Calculated results with some random noise added

cubic Y2O3 (Ia-3), Ge_Y substitution beside an Al_Y substitution
functional: approximate HSE06
transition level below conduction band (+1/-1): 1.81 eV